{"formula": "amorphous Sn43Ga33Zn24 oxide", "xc": "ML-r2SCAN+rVV10", "remark": "a learned potential made the glass", "formation energy [eV/atom]": -1.79}